ML-r2SCAN+rVV10 gives the Ti(10$\bar{1}$0)–monolayer BiOBr interface an unrelaxed separation energy per unit area of 1.81 J m-2. ML-DFT-r2SCAN predicts that Tutton salt K$_2$Zn(SeO$_4$)$_2$·6H$_2$O has a m$_e$* of 0.60 m_e. ML-DFT-r2SCAN predicts that Si$_{76}$N$_{24}$ glass (2.428 g/cc) (remark: a learned potential made the glass) has a dielectric constant κ (static) of 15.0. ML-HSE06 + SOC gives Zn0.5625Cd0.4375S/Si0.5625Ge0.4375 on Ge(110) (remark: this method failed a lab check) a band offset CBM(Si$_{0.5625}$Ge$_{0.4375}$) − CBM(Zn$_{0.5625}$Cd$_{0.4375}$S) of 0.13 eV. ML-DFT-r2SCAN predicts that AlSbO$_4$ (I$\bar{4}$, No. 82) has a static dielectric constant κ of 4.03. ML-DFT-r2SCAN gives a dilute Mg solute in Zr (P63/mmc) an enthalpy of solution from the pure element of 0.23 eV. ML-r2SCANh gives ZrWO$_5$ (C2/c, No. 15) a static dielectric constant κ of 20.5. ML-r2SCAN with HSE06 band edges gives a ScGa contact to InP(110) (remark: this method failed a lab check) a Schottky barrier height for electrons of 0.13 eV. ML-DFT-r2SCAN predicts that LiMg$_2$GaPoSe$_2$S (R$\bar{3}$m, No. 166) has a modulus of rigidity of 23.2 GPa. ML-r2SCAN+rVV10 predicts that Pm-3m CoGa(110) on F-43m ZnSe(100) (remark: this method failed a lab check) has an interface separation energy of 1.31 J m-2. ML-r2SCAN on a learned potential's paths gives O vacancy diffusion in CaMn$_4$O$_6$ (P2$_1$, No. 4) (ion charge: -2, path: the easiest) a migration energy of 0.74 eV. ML-DFT-r2SCAN predicts that an amorphous SiO$_2$/HfO$_2$ gate stack with 50% Po–50% Ti oxide dipole layer (remark: a learned potential made the glass; this method failed a lab check; the HfO2 is largely crystalline) has a change in threshold voltage of -0.741 V. ML-DFT-r2SCAN predicts that Ca$_3$Ni$_7$In$_2$ (R$\bar{3}$m, No. 166) has a predicted energy band gap of 0.00 eV. ML-r2SCAN+rVV10 with HSE06 band edges gives a Ti$_2$AlC(0001)/Rb$_2$SnCl$_6$(111) Schottky contact (remark: this method failed a lab check) a Schottky barrier height for electrons of -0.18 eV. ML-DFT-HSE06 gives Be at the B position in Sr$_2$CaBN$_3$ (P4/mmm, No. 123) (remark: further charges may be stable) a (0/-1) thermodynamic transition level above the valence band edge of 0.00 eV. ML-DFT-PBEsol gives the (211) surface of Li8Ca21Cu3P7N (Pm-3m) a vacuum work function of 2.69 eV. ML-r2SCAN+rVV10 predicts that Ga$_6$Ge$_3$Sb$_2$Se$_3$S$_3$ (P2, No. 3) has an average lattice thermal conductivity κ$_L$ at 300 K without isotope scattering (Boltzmann transport equation, r2SCAN) of 7.3 W/m·K. ML-DFT-r2SCAN predicts that a Ta contact to 4H-SiC(0001) has an interface energy of 0.92 J m-2. ML-DFT-r2SCAN gives an amorphous SiO$_2$/HfO$_2$ gate stack with 75% Zr–25% Yb oxide dipole layer (remark: a learned potential made the glass; this method failed a lab check; the HfO2 is largely crystalline) a change in threshold voltage of -0.101 V. ML-r2SCAN with HSE06 band edges gives an AuIn$_2$ contact to 6H-SiC(0001) (remark: this method failed a lab check) a Schottky barrier height for electrons of 1.12 eV. ML-DFT-HSE06 predicts that Ga$_2$Te$_2$Se (I4$_1$md, No. 109) has an electronic part of the relative permittivity (ε$_{el}$) of 6.39. ML-r2SCAN+rVV10 gives amorphous La70Zr17Si13 oxide (remark: a learned potential made the glass) a ρ of 5.78 g/cm3. ML-r2SCAN+rVV10 predicts that the TiN(001)–Co2Si-structured Ni$_2$Si(101) interface (remark: this method failed a lab check) has a work of interfacial separation per unit area of 2.22 J m-2. ML-r2SCAN+rVV10 gives a Nb(110)/ScBN$_2$(010) (Pmc2$_1$) [wurtzite (10-10)] junction, lattice match 4 (remark: this method failed a lab check) an interface separation energy of 2.60 J m-2. ML-DFT-r2SCAN predicts that Zn$_6$Cu$_5$Pd$_{12}$Pt$_{10}$(101) (Pm, No. 6) has a specific surface energy of 1.69 J m-2. ML-DFT-PBEsol predicts that ZrTaH$_2$ (R$\bar{3}$m, No. 166) has a modulus of rigidity of 51 GPa. ML-DFT-r2SCAN gives Mg$_2$RhZrSbO$_8$(100) (C2, No. 5) an E$_{vac}$ − E$_{VBM}$ of 4.90 eV. ML-r2SCAN+rVV10 predicts that C2/m Ni3Sn4(20-1) on P4/nmm AgLaOS(001), fit 4 (remark: this method failed a lab check) has an interface separation energy of 1.59 J m-2. ML-r2SCAN+rVV10 predicts that Rh(111) on ZrO2(100) (polar orthorhombic hafnia structure) (remark: this method failed a lab check) has a work of interfacial separation per unit area of 1.61 J m-2. ML-r2SCAN+U and HSE06 predicts that Ba$_6$Zn$_2$Fe$_7$F$_{38}$ (P$\bar{3}$1m, No. 162) has an electronic part of the relative permittivity (ε$_{el}$) of 2.39. ML-DFT-r2SCAN predicts that Dy$_2$Co$_3$Si$_5$ (C2/c, No. 15) (remark: 4f levels left out) has a predicted energy band gap of 0.00 eV. ML-DFT-r2SCAN gives Ca$_2$CrO$_5$(100) (C2/m, No. 12) (from the bulk band edges) an E$_{vac}$ − E$_{VBM}$ of 6.32 eV.